{"compound": "amorphous SiO2/HfO2 with an oxide layer of 50% Gd and 50% W", "method": "ML-r2SCAN", "remark": "a learned potential made the glass; this method failed a lab check; the HfO2 is largely crystalline", "Vt shift [V]": -0.25}
{"compound": "CoSi2(110) on ferroelectric orthorhombic ZrO2(110), coincidence cell 2", "method": "ML-r2SCAN+rVV10 with HSE06 band edges", "remark": "this method failed a lab check", "φBn [eV]": 1.6}